Surrogate-model predictions

Q: What does estimated r²SCAN+rVV10 give for the tetragonal Zr5Te4(110)/cubic HoTl(110) interface?
A: The work of interfacial separation is 1.3 J m-2.